Predictions of a model fitted to DFT for materials that may not exist

ML-r2SCAN predicts that Ba21Sr5PPd6Au (C2/m) has a rms Fermi velocity of 2.20 ×10⁵ m/s.
ML-r2SCAN+rVV10 predicts that the interface between Cd(0001) and TaN(110) (rock salt structure) (remark: this method failed a lab check) has a work of adhesion (at most twice the metal's surface energy) of 0.93 J/m².
ML-r2SCAN gives C10H8O5 (P-1) an isochoric specific heat at 298 K of 1.05 J/(g K).
ML-r2SCAN and r2SCAN+rVV10 gives SbCa2O3F (P21/m) a highest polar longitudinal frequency of 734 cm-1.